Ti3Ir on top of silicon(110), with C segregated at the interface
functional: ML-r2SCAN with HSE06 band edges
remark: this method failed a lab check
φBn: 0.37 eV

Nb3Ir on InGaAs2(110)
functional: ML-r2SCAN with HSE06 band edges
remark: this method failed a lab check
φBn: -0.10 eV

copper diselenide on top of diamond(111)
functional: ML-r2SCAN with HSE06 band edges
remark: this method failed a lab check
φBn: 3.82 eV

magnesium diboride on top of AlGaN2(000-1)
functional: ML-r2SCAN with HSE06 band edges
remark: this method failed a lab check
φBn: 1.11 eV

RhSn2 on top of gallium arsenide (001)
functional: ML-r2SCAN with HSE06 band edges
remark: this method failed a lab check
φBn: 0.72 eV

ZrBi on top of β-Ga2O3(100)
functional: ML-r2SCAN with HSE06 band edges
remark: this method failed a lab check
φBn: 0.03 eV

NbPt2 on InGaAs2(110)
functional: ML-r2SCAN with HSE06 band edges
remark: this method failed a lab check
φBn: -0.07 eV

ZrIr2 on top of α-Ga2O3(11-20)
functional: ML-r2SCAN with HSE06 band edges
remark: this method failed a lab check
φBn: 0.71 eV

Y5Ge3 on Si(001), with segregated As
functional: ML-r2SCAN with HSE06 band edges
remark: this method failed a lab check
φBn: 0.14 eV

titanium carbide on top of 6H-SiC(000-1)
functional: ML-r2SCAN with HSE06 band edges
remark: this method failed a lab check
φBn: 0.13 eV

CaSi on Ge(001)
functional: ML-r2SCAN with HSE06 band edges
remark: this method failed a lab check
φBn: 0.43 eV

zirconium monogermanide on top of SiGe(110)
functional: ML-r2SCAN with HSE06 band edges
remark: this method failed a lab check
φBn: 0.59 eV